Estimates for ideal, clean interfaces

surrogate r2SCAN+rVV10 gives bismuth(01-15) (R-3m)/dimolybdenum nitride (101) (I4$_{1}$/amd) a separation work of 2.59 J/m^2.